crystal  space group  functional  remark  estimated band gap E_g [eV]
Hg3Ga2As2Se2Te  Imm2  ML-DD-r2SCANH with spin-orbit coupling  -  0.2
BaCaMgF₈  C2/m  ML-HSE06  -  2.8
CaZrSiAg₂Te₄Se₂  P1  ML-HSE06 with spin-orbit coupling  -  1.0
Bi₃Te₄Cl  P2₁/m  an ML model of an optimally tuned hybrid with spin-orbit coupling  -  0.7
LiH₂PTe₂  C2/m  ML-HSE06  -  1.2
Mn₆Co₂Ni₇Sb₅  P4/mmm  ML-HSE06  -  0.0
YHfF₇  P2₁/c  ML-DD-RSH-CAM with spin-orbit coupling  -  11.3
LuNb₃O₆  R3  ML-HSE06  -  1.3
CsKLa₂Si₂O₈  P2₁  ML-HSE06  -  6.3
Cs₂Be₃Si₆Sb₈  Cc  ML-DD-RSH-CAM with spin-orbit coupling  -  1.0
CaSc₂UIrS₈  Fmmm  ML-HSE06  -  1.7
LiHfGe₂Pb₅As₂  P4/mmm  ML-HSE06  -  0.0
Ba₂FeC₃O₅N₃  R3  ML-HSE06  -  3.0
CoNiVO₄  Imma  ML-HSE06  -  2.3
In₂BiN  I4̄2d  ML-HSE06  -  0.0
In₃BiO₇  Cmcm  ML-GW (G0W0 from r2SCAN)  -  1.7
Y₂₀Sc₉N₃₂  Cm  ML-HSE06  -  0.4
TlGeS₂  Pnma  ML-HSE06  -  2.0
Ti₃Pb₂O₁₀  P4₂/mnm  ML-HSE06  -  2.5
CoCr₂(As₂Se₇)₂  P1̄  ML-HSE06  -  0.6
Ba₃AgO  C2/m  ML-HSE06  -  0.0
HoNiAs  Pnma  ML-HSE06  4f levels left out  0.0
C₈H₁₆CuN₄O₂  P1̄  ML-HSE06  -  3.7
TlNiAtO₆  Amm2  ML-HSE06  -  0.3